Surrogate-model predictions

Fe(111) (Im-3m)/ScTe(10-13) (P6<sub>3</sub>/mmc) by surrogate r²SCAN+rVV10 => work of separation 2.79 J/m²
Ti<sub>2</sub>GaN(0001) (P6<sub>3</sub>/mmc)/Nb<sub>3</sub>Te(110) (Pm-3n) by surrogate r²SCAN+rVV10 => work of separation 4.16 J/m²
ZrTe(11-20) (P-6m2)/NiSi(001) (Pnma) by surrogate r²SCAN+rVV10 => work of separation 1.93 J/m²
CrB(010) (Cmcm)/SnO<sub>2</sub>(101) (P4<sub>2</sub>/mnm) by surrogate r²SCAN+rVV10 (remark: this method failed a lab check: work of separation) => work of separation 3.21 J/m²
ThNi<sub>2</sub>(10-10) (P6/mmm)/AlP(110) (F-43m) by surrogate r²SCAN+rVV10 (remark: this method failed a lab check: work of separation) => work of separation 3.04 J/m²
Al(100) (Fm-3m)/FeSe<sub>2</sub>(101) (Pnnm) by surrogate r²SCAN+rVV10 (remark: this method failed a lab check: work of separation) => work of separation 1.14 J/m²
Cu<sub>3</sub>Au(110) (Pm-3m)/YPt<sub>2</sub>(110) (Fd-3m) by surrogate r²SCAN+rVV10 => work of separation 3.62 J/m²
TbMg(111) (Pm-3m)/NdCd(100) (Pm-3m) by surrogate r²SCAN+rVV10 => work of separation 1.9 J/m²
Nb<sub>3</sub>S<sub>4</sub>(11-20) (P6<sub>3</sub>/m)/Bi(01-12) (R-3m) by surrogate r²SCAN+rVV10 => work of separation 0.61 J/m²
Ag<sub>2</sub>O(100) (Pn-3m)/MgSe<sub>2</sub>(100) (Pa-3) by surrogate r²SCAN+rVV10 => work of separation 1.69 J/m²
Pm-3m Rb3AuO(100) on P4/nmm ThOS(001) by surrogate r²SCAN+rVV10 => work of separation 0.61 J/m²
LaCu<sub>2</sub>(10-10) (P6/mmm)/LaCd(110) (Pm-3m) by surrogate r²SCAN+rVV10 => work of separation 2.31 J/m²
La(100) (Fm-3m)/Ir<sub>3</sub>Si<sub>4</sub>(100) (Pnma) by surrogate r²SCAN+rVV10 => work of separation 3.22 J/m²
HfSiS(001) (P4/nmm)/Ag<sub>2</sub>BaSnS<sub>4</sub>(001) (I222) by surrogate r²SCAN+rVV10 (remark: this method failed a lab check: work of separation) => work of separation 0.37 J/m²
Mg(0001) (P6<sub>3</sub>/mmc)/NaInSe<sub>2</sub>(11-20) (R-3m) by surrogate r²SCAN+rVV10 (remark: this method failed a lab check: work of separation) => work of separation 1.03 J/m²
TiAl(101) (P4/mmm)/AlF<sub>3</sub>(01-12) (R-3c) by surrogate r²SCAN+rVV10 (remark: this method failed a lab check: work of separation) => work of separation 0.79 J/m²
Ir(111) (Fm-3m)/PtSn<sub>2</sub>(111) (Fm-3m) by surrogate r²SCAN+rVV10 => work of separation 2.66 J/m²
Pt<sub>2</sub>Si<sub>3</sub>(0001) (P6<sub>3</sub>/mmc)/Ag<sub>2</sub>SiS<sub>3</sub>(10-1) (P2<sub>1</sub>/c) by surrogate r²SCAN+rVV10 (remark: this method failed a lab check: work of separation) => work of separation 0.97 J/m²
BaCu<sub>2</sub>Se<sub>2</sub>(001) (Pnma)/ZnPdF<sub>6</sub>(0001) (R-3) by surrogate r²SCAN+rVV10 => work of separation 2.49 J/m²
I4/mmm Gd2BiO2(001) on Fm-3m HoS(100) by surrogate r²SCAN+rVV10 => work of separation 2.02 J/m²
Pd<sub>20</sub>Te<sub>7</sub>(11-20) (R-3)/Zr(10-10) (P6<sub>3</sub>/mmc) by surrogate r²SCAN+rVV10 => work of separation 3.86 J/m²
Fm-3m Pt(110) on Fm-3m NbN(100) by surrogate r²SCAN+rVV10 => work of separation 3.34 J/m²
Sr<sub>2</sub>PdO<sub>3</sub>(001) (Immm)/SnSe<sub>2</sub>(0001) (P-3m1) by surrogate r²SCAN+rVV10 => work of separation 0.53 J/m²
BaAg<sub>5</sub>(0001) (P6/mmm)/SiO<sub>2</sub>(101) (I-42d) by surrogate r²SCAN+rVV10 (remark: this method failed a lab check: work of separation) => work of separation 2.02 J/m²